Learned estimates of DFT results for known or invented materials (not calculations)

an ML model of a dielectric-dependent hybrid with spin–orbit coupling run on β-Al0.25In0.25Ga1.5O3/β-AlInxGa1−xO3 (x = 0.25) (substrate: β-Al0.25In0.5Ga1.25O3(010)) (remark: this method failed a lab check) finished: conduction band offset E_c(β-AlIn0.25Ga0.75O3) − E_c(β-Al0.25In0.25Ga1.5O3) = 0.58 eV
ML-r2SCAN+rVV10 run on C18H16N14O2Zn [P-1, triclinic] finished: hole effective mass = 12.2 m_0
ML-r2SCAN+rVV10 run on amorphous Pb42C58 (at.%, 2.662 g/cc) (remark: a learned potential made the glass) finished: energy of formation ΔE_f = 0.26 eV atom⁻¹
ML-HSE06 with spin–orbit coupling run on In0.0625Al0.625Ga0.3125As0.8125P0.1875/In0.0625Al0.9375As0.4375P0.5625 (substrate: Ge(110)) (remark: this method failed a lab check) finished: conduction band offset E_c(In0.0625Al0.9375As0.4375P0.5625) − E_c(In0.0625Al0.625Ga0.3125As0.8125P0.1875) = -0.24 eV